Estimates, from a fitted model

compound | ML-estimated fusion temperature [K]
CdPd2Br6 = 664
Ba3Sr2Ge2N6 (C2/c) = 1483
Ce2Mn2Ge3 = 1536
SbAu = 720
Si9Co2 = 1228
DySc = 1591
PrTi2Sn7Ir5 = 1717
NaReTe4 (I41/amd, no. 141) = 920
LaGe3Br15 = 452
FS = 189
KBaCl3 = 1024
Sr7H12I2 (P-6, no. 174) = 1225
LaTi = 1284
SnPPt5 = 1475
RbAlH4 = 504
Mn0.74Co0.26PS3 = 1077
BaIn2GeSe6 = 1162